ML-r2SCAN+rVV10 gives melt-quenched amorphous Se-As-B (41 at.% As and 12 at.% B, balance Se) (remark: a learned potential made the glass) a density ρ of 4.20 g/cm^3. ML-r²SCAN gives SrCuScTe2S (space group Cmcm) an electron band mass of 0.56 m0. ML-HSE06+SOC predicts that the AlGaAs (Al fraction 0.4375)/GaAs heterojunction on Zn0.9375Cd0.0625Se(001) (remark: this method failed a lab check) has a valence band discontinuity ΔEv (positive if higher in the first layer) of -0.26 eV. ML-r²SCAN gives NaO8Tc2Tl3 (space group C2/m) an electron band mass of 3.2 m0.